ML-DD-RSH-CAM gives N vacancy in ScLa3N4 in Cm (remark: further charges may be stable) a trap level E_t − E_v (0/-1) of 2.36 eV.
ML-HSE predicts that N vacancy in BaHf4N6 in P21/m (remark: further charges may be stable) has a trap level E_t − E_v (0/-1) of 2.40 eV.
ML-r²SCAN with HSE06 band edges predicts that F vacancy in Ca2TlO3F in P4/nmm (remark: further charges may be stable) has a trap level E_t − E_v (0/-1) of 2.31 eV.
ML-r²SCAN+rVV10 with HSE06 band edges gives Pb at the Tl position in tetragonal TlAlTe2 in No. 140 (remark: further charges may be stable) a trap level E_t − E_v (0/-1) of 1.19 eV.
ML-HSE predicts that an interstitial H atom in orthorhombic Cu3P4S3Br3 in No. 62 (remark: further charges may be stable) has a trap level E_t − E_v (0/-1) of 1.37 eV.
ML-DD-RSH-CAM gives a missing O atom in orthorhombic La3TaO7 in No. 20 (remark: further charges may be stable) a trap level E_t − E_v (0/-1) of 5.20 eV.
ML-r²SCAN with HSE06 band edges predicts that antisite Sb on the Ag sublattice in orthorhombic Ag3SbAs3 in No. 62 (remark: further charges may be stable) has a trap level E_t − E_v (0/-1) of 0.67 eV.
ML-HSE predicts that Fe at the Mg position in orthorhombic MgB2C2 in No. 64 (remark: further charges may be stable) has a trap level E_t − E_v (0/-1) of 1.62 eV.
ML-HSE gives C at the P position in orthorhombic GaAlP2 in No. 33 (remark: further charges may be stable) a trap level E_t − E_v (0/-1) of 0.06 eV.
ML-HSE predicts that N on Te's site in AgAlTeSe in Cc (remark: further charges may be stable) has a trap level E_t − E_v (0/-1) of 0.05 eV.
ML-DD-RSH-CAM predicts that F at the O position in monoclinic MoO3 in No. 11 (remark: further charges may be stable) has a trap level E_t − E_v (0/-1) of 3.66 eV.
ML-r²SCAN with HSE06 band edges gives Zr at the Mg position in orthorhombic Cs4MgBi2 in No. 61 (remark: further charges may be stable) a trap level E_t − E_v (0/-1) of 1.24 eV.
ML-HSE gives F at the S position in hexagonal ZnS in No. 186 (remark: further charges may be stable) a trap level E_t − E_v (0/-1) of 2.76 eV.
ML-HSE predicts that Mg at the Ga position in rhombohedral GaAlSb2 in No. 160 (remark: further charges may be stable) has a trap level E_t − E_v (0/-1) of 0.02 eV.
ML-r²SCAN with HSE06 band edges predicts that antisite Ti on the In sublattice in monoclinic MnInTiSe3 in No. 11 (remark: further charges may be stable) has a trap level E_t − E_v (0/-1) of 0.90 eV.
ML-DD-RSH-CAM predicts that Cs on P's site in CsPO2Cl2 in Pnma (remark: further charges may be stable) has a trap level E_t − E_v (0/-1) of 4.42 eV.
ML-r²SCAN with HSE06 band edges gives O at the Te position in rhombohedral Fe2Sn3Te3 in No. 148 (remark: further charges may be stable) a trap level E_t − E_v (0/-1) of 0.76 eV.
ML-r²SCAN with HSE06 band edges predicts that Cr at the Fe position in hexagonal BaFe2O4 in No. 173 (remark: further charges may be stable) has a trap level E_t − E_v (0/-1) of 3.61 eV.
ML-r²SCAN with HSE06 band edges gives Li at the Sr position in tetragonal K2SrP4O12 in No. 82 (remark: further charges may be stable) a trap level E_t − E_v (0/-1) of 2.09 eV.
ML-DD-RSH-CAM gives N at the S position in monoclinic LaCuSeS in No. 14 (remark: further charges may be stable) a trap level E_t − E_v (0/-1) of 0.18 eV.
ML-HSE predicts that antisite O on the Ge sublattice in monoclinic Cu2GeO3 in No. 9 (remark: further charges may be stable) has a trap level E_t − E_v (0/-1) of 0.53 eV.
ML-r²SCAN+rVV10 with HSE06 band edges gives interstitial H in Cu3NbTe4 in P-43m (remark: further charges may be stable) a trap level E_t − E_v (0/-1) of 0.82 eV.
ML-r²SCAN with HSE06 band edges gives the O self-interstitial in rhombohedral Ba3Sb2O8 in No. 166 (remark: further charges may be stable) a trap level E_t − E_v (0/-1) of 2.70 eV.
ML-r²SCAN with HSE06 band edges gives Al at the Sn position in hexagonal Tb3CuSnS7 in No. 173 (remark: further charges may be stable; 4f levels left out) a trap level E_t − E_v (0/-1) of 0.36 eV.